CuAgCr₄Se₈ (copper silver chromium selenide) [No. 216], neutral Se vacancy defect, Se-rich conditions
functional: ML-r²SCAN
change in net magnetisation: 1.4 Bohr magnetons

GeRb₄S₄ [No. 137], neutral S vacancy defect, S-rich conditions
functional: ML-r²SCAN+rVV10
change in net magnetisation: 0.0 Bohr magnetons

Na2RhF6 [P42/mnm], neutral F vacancy, F-rich
functional: ML-r²SCAN
change in net magnetisation: -0.1 Bohr magnetons

Y3VFe2NO4 [P-43m], neutral Y vacancy, Y-rich
functional: ML-r²SCAN
change in net magnetisation: 0.2 Bohr magnetons

columbite copper niobate, neutral Nb vacancy defect, Nb-rich conditions
functional: ML-r²SCAN
change in net magnetisation: 1.2 Bohr magnetons

Co2Ge3O8 [C2/m], neutral Co vacancy, Co-rich
functional: ML-r²SCAN+U
change in net magnetisation: 3.3 Bohr magnetons

LiMgHfB6 [P-6m2], neutral Li vacancy, Li-rich
functional: ML-r²SCAN
change in net magnetisation: 0.0 Bohr magnetons

O₆Si₂Ti [No. 61], neutral Si vacancy defect, Si-rich conditions
functional: ML-r²SCAN
change in net magnetisation: 0.0 Bohr magnetons

åkermanite (dicalcium magnesium disilicate), neutral Si vacancy defect, Si-rich conditions
functional: ML-r²SCAN
change in net magnetisation: 0.0 Bohr magnetons

Ti3HfN4 [Cmmm], neutral N vacancy, N-rich
functional: ML-r²SCAN
change in net magnetisation: 0.0 Bohr magnetons

Zr-Au compound Zr₅Au₄ [No. 193], neutral Au vacancy defect, Au-rich conditions
functional: ML-r²SCAN
change in net magnetisation: 0.0 Bohr magnetons

YIn₂Si₂ (yttrium indium silicide) [No. 139], neutral In vacancy defect, In-rich conditions
functional: ML-r²SCAN
change in net magnetisation: 0.0 Bohr magnetons